# Approximate values from a learned model for possibly hypothetical materials (not first-principles results)

When F on O's site in Sr2InTaO6 (C2/m) is calculated with ML-DD-RSH-CAM (remark: further charges may be stable), the (0/1−) thermodynamic transition level above the valence band edge is 6.2 eV.

We ran ML-HSE06 + spin-orbit coupling on the InAs0.4375P0.5625–Al0.5625In0.4375As heterointerface, coherently strained to (110)-oriented GaAs (remark: this method failed a lab check) and found that its valence band offset ΔEv (positive if lower in the second layer) is 0.2 eV.

We ran ML-r2SCAN meta-GGA on Hf0.55Sc0.45O1.78 glass (remark: a learned potential made the glass) and found that its static relative permittivity εr is 20.

When Al3Sc(111) deposited on WC-terminated W2C(110) is calculated with ML-r2SCAN+rVV10 (remark: this method failed a lab check), the work of interfacial separation per unit area is 3.6 J/m².

We ran ML-r2SCAN+rVV10 with HSE06 band edges on Cd(0001) [P6_3/mmc]/RuSb2(010) [Pnnm] (remark: this method failed a lab check) and found that its barrier height ΦBn is -0.1 eV.

When substitutional Pr on the Cu site in AlCu2BSe4 (I-4) (at the chemical potential limit most favorable to the defect) is calculated with ML-r2SCAN with HSE06 band edges (remark: further charges may be stable), the energy of defect formation with the Fermi level at the gap centre is 4.8 eV.

When AlPtLa (P4bm) is calculated with ML-r2SCAN, from the Fermi surface, the average unscreened plasma frequency is 3.2 eV.

When β-Al1.5Ga0.5O3/β-Al0.5In0.5GaO3 on β-Al1.25Ga0.75O3(010) is calculated with an ML model of a dielectric-dependent hybrid + spin-orbit coupling (remark: this method failed a lab check), the valence band offset ΔEv (positive if lower in the second layer) is -0.5 eV.

When IrHfGe (P-42m) is calculated with ML-r2SCAN meta-GGA, the modulus of rigidity (G) is 70 GPa.

When the (130) surface of YBH (Cmcm) is calculated with ML-r2SCAN meta-GGA, the workfunction is 3.0 eV.

When the β-Al0.5In0.25Ga1.25O3–β-AlGaO3 heterointerface, coherently strained to (001)-oriented β-Ga2O3 is calculated with an ML model of a dielectric-dependent hybrid + spin-orbit coupling (remark: this method failed a lab check), the valence band offset ΔEv (positive if lower in the second layer) is 0.2 eV.

We ran ML-r2SCAN meta-GGA on the (0001) surface of HoMg2 (P6/mmm) and found that its workfunction is 3.3 eV.

We ran ML-r2SCAN meta-GGA on BaAl2O7Y2 (R32) and found that its electron effective mass is 0.5 m_0.

When Bi3Ta2K2N2O16 (P1) is calculated with ML-r2SCAN meta-GGA, the ε_elec from r2SCAN is 4.4.

When Zr/Zn site exchange in ZnZrSb2 (Amm2) (charge: 0) is calculated with ML-r2SCAN meta-GGA, the energy required to interchange two atoms on nearby lattice sites is 1.7 eV.

When Hg2RbCs2F7 (C2/m) is calculated with ML-r2SCAN meta-GGA, the formation enthalpy is -2.3 eV atom⁻¹.

We ran ML-r2SCAN meta-GGA on amorphous Si84Sr16 oxide (remark: a learned potential made the glass) and found that its predicted electronic band gap taking tail states into account is 4.4 eV.

When Cu(110) [Fm-3m]/CaSnF6(01-12) [R-3] is calculated with ML-r2SCAN+rVV10 with HSE06 band edges (remark: this method failed a lab check), the barrier height ΦBn is 0.9 eV.

We ran ML-r2SCAN meta-GGA on Ni0.61Fe0.3B0.09 glass (remark: a learned potential made the glass) and found that its density (d) is 8.3 g/cm3.

When MnTl2Te2 (P4/n) (T = 300 K) is calculated with ML-r2SCAN+rVV10, the lattice contribution to thermal conductivity in the isotopically pure limit is 0.4 W/(m K).

We ran ML-r2SCAN meta-GGA on YLaSb (I4/mmm) and found that its modulus of rigidity (G) is 32 GPa.

We ran ML-r2SCAN meta-GGA on a neutral O vacancy defect in Ba3TiO6 (R3c) (O-rich conditions) and found that its E_form is 0.6 eV.

When Ba3Pb2B3O9Br (C222_1) is calculated with ML-r2SCAN meta-GGA, the effective hole mass is 1.4 m_0.

We ran ML-HSE06 hybrid DFT on Al0.46Si0.25La0.22Sc0.07O1.63 glass (remark: a learned potential made the glass) and found that its predicted electronic band gap taking tail states into account is 5.5 eV.